Values estimated by a neural network for real and hypothetical materials (not first-principles results)

- orthorhombic ZrCTe (Pmmn, #59): ML-r²SCAN+rVV10 ρ·λ 25.9 ×10⁻¹⁶ Ω m²
- Zr4Ta4Ge3Ru (Amm2): ML-r²SCAN ρ·λ 18.1 ×10⁻¹⁶ Ω m²